Surrogate-model predictions

Q: What does ML-predicted r²SCAN+rVV10 give for I4/mmm WSi2(110) on Fm-3m Au(110)?
A: The interface separation energy is 2.71 J m⁻².

Q: What does ML-predicted r²SCAN+rVV10 give for a cubic Ir3Ge7(110)/body-centered cubic Li(110) stack?
A: The interface separation energy is 2.39 J m⁻².